Values estimated by a neural network:

a-AlScZrHfOx (Al:Sc:Zr:Hf = 32:27:22:19) | ML-r²SCAN (remark: a learned potential made the glass) | static dielectric constant: 17.2
a-Zr-Y-Hf-O-N (cation ratio Zr:Y:Hf = 49:31:20, N/(N+O) = 0.58) | ML-r²SCAN (remark: a learned potential made the glass) | static dielectric constant: 25.8
amorphous silicon hafnium oxide (Si0.81Hf0.19O2) | ML-r²SCAN (remark: a learned potential made the glass) | static dielectric constant: 5.23
a-TiTaLaOx (Ti:Ta:La = 60:27:13) | ML-r²SCAN (remark: a learned potential made the glass) | static dielectric constant: 26.6
a-HfTaSiOx (Hf:Ta:Si = 62:27:11) | ML-r²SCAN (remark: a learned potential made the glass) | static dielectric constant: 16.4
amorphous aluminum barium oxide (Ba/(Al+Ba) = 0.19) | ML-r²SCAN (remark: a learned potential made the glass) | static dielectric constant: 9.5
a-Ba-Hf-La-O-N (cation ratio Ba:Hf:La = 36:34:30, N/(N+O) = 0.5) | ML-r²SCAN (remark: a learned potential made the glass) | static dielectric constant: 20.0
amorphous Si54H25N21 at 2.027 g/cm³ | ML-r²SCAN (remark: a learned potential made the glass) | static dielectric constant: 9.4